## Al3F11 (space group P1)
ML-DFT-r2SCAN results
electron effective mass: 4.9 m_e

## Ca4SiAg2S2O13 (space group P-1)
ML-DFT-HSE06 results
predicted band gap: 4.09 eV